Approximate values from a learned model for real and hypothetical materials.

Calculations on Li4OF2 (R-3m, no. 166) with ML-r2SCAN shifted to the HSE06 gap yield a direct-transition absorption onset at α = 1 × 10⁴ cm⁻¹ of 6.8 eV.

Calculations on amorphous In52Ga31Al12Ta5 oxide with ML-r2SCAN+rVV10 (remark: a learned potential made the glass) yield a mean coordination of the cations of 5.2.